## tetragonal CaCs2O2 [I41/amd, #141], calculated at 300 K
ML-r²SCAN results
isotopically pure κph: 1.3 W/mK

## InP/CdS0.4375Se0.5625 on GaSb(110)
ML-HSE06 with spin–orbit coupling results
remark: this method failed a lab check
valence band offset Ev(InP) − Ev(CdS0.4375Se0.5625): 0.7 eV

## ErAu in contact with AlAs(110)
ML-r²SCAN results
areal energy density of the interface: 0.0 J/m2

## ZnV2O6 [Pbcn], F on O's site
ML-HSE06 results
remark: further charges may be stable
ε(0/+1) − Ev: 2.3 eV

## CaAsO2Br [P21/m], (100) surface, from the bulk band edges
ML-r²SCAN results
E_vac − E_VBM: 6.7 eV

## trigonal LaGaN2 [P3121, #152]
ML-r²SCAN results
static k value: 22

## amorphous Si–Ta–O–N (27.8 at.% Si, 7 at.% Ta, 49.6 at.% O and 15.7 at.% N)
ML-r²SCAN results
remark: a learned potential made the glass
predicted band gap Eg including band-tail states: 2.5 eV

## amorphous Fe87Si13 oxide
ML-r²SCAN results
remark: a learned potential made the glass
DC dielectric constant: 13